ML estimates for real and hypothetical materials (not calculations):

ML-r²SCAN run on TiIr4Au2Si in P4/mmm finished: ε″ (interband, 5 eV) = 9
ML-r²SCAN run on YCuNi in P-62m finished: ε″ (interband, 5 eV) = 5.6